These calculated values have been blurred a little, so none is exact

Formula; Space group; System; Method; Remark; Result
A-La2O3; -; complex of an Y-for-La substitution and an Y-for-La substitution (Y_La–Y_La); approximate HSE06 hybrid DFT; a level of Y_La(-1) may be missing; binding energy for Y_La′ + Y_La^{×} → (Y_La–Y_La)′ (isolated defects minus complex) -0.3 eV
SnO2; P42/mnm; Ta migration by the interstitial mechanism, rutile, charge +3; approximate r2SCAN meta-GGA; At the lowest form or the saddle a carrier is only weakly bound, and spreads over much of the supercell; migration energy for two-dimensional diffusion in the (0 0 1) plane 1.89 eV
ZnSe; F-43m; N migration by the vacancy mechanism, zinc-blende, on Se's site, paired with a vacancy of Se, charge +1; approximate r2SCAN meta-GGA; -; three-dimensional migration energy 2.8 eV
wurtzite ZnO; -; complex of a Li-for-Zn substitution and an In-for-Zn substitution (Li_Zn–In_Zn); approximate HSE06 hybrid DFT; "a level of Li_Zn(0) may be missing; Li_Zn probably holds its hole too weakly here"; binding energy for neutral pair from neutral constituents (isolated defects minus complex) 2.78 eV
ZB GaAs; -; complex of a Ga vacancy and a Se-for-As substitution (V_Ga–Se_As); approximate HSE06 hybrid DFT; v_Ga can rearrange into a lower defect; binding energy for neutral pair from neutral constituents (isolated defects minus complex) 2.22 eV
4H-SiC; -; Ni_i diffusion, charge state 0; approximate HSE06 hybrid DFT; -; migration energy for two-dimensional diffusion in the (0 0 1) plane 1.41 eV
monoclinic ZrO2; -; complex of a Nb-for-Zr substitution and a N-for-O substitution (Nb_Zr–N_O); approximate HSE06 hybrid DFT; N_O–Nb_Zr(+5) may not be converged; binding energy for N_O^{••••} + Nb_Zr^{•} → (N_O–Nb_Zr)^{•••••} (isolated defects minus complex) -0.07 eV
m-HfO2; -; complex of an O vacancy and a La-for-Hf substitution (V_O–La_Hf); approximate HSE06 hybrid DFT; -; binding energy for La_Hf′ + V_O^{•} → (La_Hf–V_O)^{×} (isolated defects minus complex) 1.41 eV
HfZrO4; Pc, no. 7; complex of an O vacancy and a La-for-Hf substitution (V_O–La_Hf), modeled as an ordered alloy; approximate HSE06 hybrid DFT; -; binding energy for neutral pair from neutral constituents (isolated defects minus complex) 3.82 eV
BN; F-43m, no. 216; complex of a N vacancy and a Mg-for-B substitution (V_N–Mg_B); approximate HSE06 hybrid DFT; v_N can rearrange into a lower defect; binding energy for Fermi level at the conduction band minimum (isolated defects minus complex) 2.15 eV
zinc-blende SiGe; -; complex of a Ge vacancy and a C-for-Si substitution (V_Ge–C_Si), modeled as an ordered alloy; approximate HSE06 hybrid DFT; "C_Si–v_Ge(+1) can rearrange into a lower defect; C_Si–v_Ge(0) can rearrange into a lower defect; at or just beyond a band edge in HSE06"; (+/0) thermodynamic transition level above the valence band edge 0.43 eV
θ-Al2O3; C2/m, no. 12; complex of an interstitial H atom and a Si-for-Al substitution (H_i–Si_Al); approximate HSE06 hybrid DFT; -; binding energy for Fermi level in the middle of the gap (isolated defects minus complex) -0.31 eV
alpha-Ge; -; complex of C at a substitutional site and As at a substitutional site (C_Ge–As_Ge); approximate HSE06 hybrid DFT; -; acceptor ionization energy (0/−) 0.6 eV
β-Ga2O3; C2/m; Ge on Ga's site next to Ti on Ga's site; approximate HSE06 hybrid DFT; -; (2+/+) thermodynamic transition level above the valence band edge 3.42 eV
Pt; Fm-3m; Pd migration by the vacancy mechanism, fcc, on Pt's site, paired with a vacancy of Pt; approximate r2SCAN meta-GGA; -; three-dimensional migration energy 1.1 eV
C; Fd-3m, no. 227; P-vacancy complex (V_C–P_C); approximate HSE06 hybrid DFT; -; binding energy for P_C^{•} + V_C^{×} → (P_C–V_C)^{•} (isolated defects minus complex) 3.64 eV
SiO2; P3221; S migration by the vacancy mechanism, α-quartz, on O's site, paired with a vacancy of O, charge 0; approximate HSE06 hybrid DFT; At the highest saddle the closed shell isn't the lowest electronic state; migration barrier height along [0 0 1] 5.56 eV
cubic BAs; -; complex of a B vacancy and a Be-for-B substitution (V_B–Be_B); approximate HSE06 hybrid DFT; -; acceptor ionization energy (0/−) 0.43 eV
zircon-type HfSiO4; -; As_i diffusion, charge state -1; approximate r2SCAN meta-GGA; -; migration barrier height along [0 0 1] 0.75 eV
AlN; P63mc; Ca migration by the interstitial mechanism, wurtzite, charge +2; approximate HSE06 hybrid DFT; -; migration energy for two-dimensional diffusion in the (0 0 1) plane 0.72 eV
2H-MoS2; -; complex of a W-for-Mo substitution and a Cl-for-S substitution (W_Mo–Cl_S); approximate HSE06 hybrid DFT; -; binding energy for neutral pair from neutral constituents (isolated defects minus complex) -0.12 eV
MgO; Fm-3m; N on O's site next to a vacancy of O; approximate HSE06 hybrid DFT; -; (+/0) thermodynamic transition level above the valence band edge 2.87 eV
bcc Nb; -; B_i diffusion; approximate r2SCAN meta-GGA; -; three-dimensional migration energy 0.56 eV
wurtzite GaN; -; complex of a Ga vacancy and a C-for-Ga substitution (V_Ga–C_Ga); approximate HSE06 hybrid DFT; -; (−/2−) thermodynamic transition level above the valence band edge 1.64 eV